Within ML-r²SCAN with HSE06 band edges, a native Ra interstitial (Ra_i) in orthorhombic SrRaO2 in #62 (in the growth that favours it most) (remark: further charges may be stable) is found to have a defect formation enthalpy with the Fermi energy at midgap of 3.56 eV.
Sr on Cs's site in CsKPdC2 in P41212 (in the growth that favours it most) was studied in ML-r²SCAN with HSE06 band edges (remark: further charges may be stable), where its defect formation enthalpy with the Fermi energy at midgap equals 0.82 eV.
A native O interstitial (O_i) in monoclinic CdMg3O4 in #8 (in the growth that favours it most) was studied in ML-r²SCAN with HSE06 band edges (remark: further charges may be stable), where its defect formation enthalpy with the Fermi energy at midgap equals 2.50 eV.
Within ML-r²SCAN+rVV10 with HSE06 band edges, Fe at the Sr position (Fe_Sr) in cubic BiSr3N in #221 (in the growth that favours it most) (remark: further charges may be stable) is found to have a defect formation enthalpy with the Fermi energy at midgap of 2.15 eV.
Rh at the P position (Rh_P) in trigonal Al3Be2PN6 in #157 was studied in an ML model of the study of a defect (r²SCAN, against HSE06's band edges) (remark: further charges may be stable), where its defect formation energy (DFE) with EF at the center of the band gap, under defect-favoring growth conditions equals 4.23 eV.
P at the As position (P_As) in hexagonal AlAs in #186 (in the growth that favours it most) was studied in ML-r²SCAN with HSE06 band edges (remark: further charges may be stable), where its defect formation enthalpy with the Fermi energy at midgap equals 0.07 eV.
Within ML-r²SCAN with HSE06 band edges, Lu vacancy in NaLuZn2F8 in I422 (in the growth that favours it most) (remark: further charges may be stable) is found to have a defect formation enthalpy with the Fermi energy at midgap of 0.78 eV.
As on F's site in SrMnAsF in P4/nmm (in the growth that favours it most) was studied in ML-r²SCAN with HSE06 band edges (remark: further charges may be stable), where its defect formation enthalpy with the Fermi energy at midgap equals 3.38 eV.
A vacant Te site (Va_Te) in monoclinic Tb3OPTe2 in #12 (in the growth that favours it most) was studied in ML-r²SCAN with HSE06 band edges (remark: further charges may be stable), where its defect formation enthalpy with the Fermi energy at midgap equals 0.81 eV.
Within ML-r²SCAN+rVV10 with HSE06 band edges, a vacant Na site (Va_Na) in orthorhombic RhNa3H4 in #63 (in the growth that favours it most) (remark: further charges may be stable) is found to have a defect formation enthalpy with the Fermi energy at midgap of 0.89 eV.
Re on Zn's site in ZnAlSe2 in I-42d (in the growth that favours it most) was studied in ML-r²SCAN with HSE06 band edges (remark: further charges may be stable), where its defect formation enthalpy with the Fermi energy at midgap equals 2.64 eV.
Si at the Al position (Si_Al) in monoclinic Al7YN8 in #8 was studied in an ML model of the study of a defect (r²SCAN, against HSE06's band edges, with one trapped carrier's self-interaction removed) (remark: further charges may be stable), where its defect formation energy (DFE) with EF at the center of the band gap, under defect-favoring growth conditions equals -0.48 eV.
Interstitial Sr in Sr2SnO4 in I4/mmm (in the growth that favours it most) was studied in ML-r²SCAN with HSE06 band edges (remark: further charges may be stable), where its defect formation enthalpy with the Fermi energy at midgap equals 2.18 eV.
Within ML-r²SCAN with HSE06 band edges, N at the O position (N_O) in monoclinic RhBO3 in #11 (in the growth that favours it most) (remark: further charges may be stable) is found to have a defect formation enthalpy with the Fermi energy at midgap of 2.26 eV.
A vacant Ba site (Va_Ba) in tetragonal Tl8SrBa3O8 in #141 (in the growth that favours it most) was studied in ML-r²SCAN with HSE06 band edges (remark: further charges may be stable), where its defect formation enthalpy with the Fermi energy at midgap equals 1.17 eV.
Cl on O's site in MgSe2O5 in Pbcn (in the growth that favours it most) was studied in ML-r²SCAN with HSE06 band edges (remark: further charges may be stable), where its defect formation enthalpy with the Fermi energy at midgap equals 2.39 eV.